Estimates, from a fitted model

For each compound: ML-estimated band gap [electron volts]; ML-estimated incompressibility [GPa]; ML-estimated Debye temperature Θ_D [K]; ML-estimated thermal conductivity [W/m·K]
Cu2Si2Te8Hg3 | 0.8 42.1 170 0.79
Ge0.9Sn0.1S | 1.5 34.1 260 1.07
Co0.8Fe0.2Se | 0.75 59 240 3.02
MgSb1.6Bi0.4O6 | 3.4 180 550 21.2
Ca2YWO6 | 1.7 144 480 2.64
BaLi6GeBr3N3 | 3.4 43.0 330 1.23
LiGaCl4 | 6.0 13.7 200 1.37
BiSeCl | 1.5 30.0 150 0.98